* Mg2SeS (Pmmn): ML-r2SCAN meta-GGA E_form -1.57 eV/atom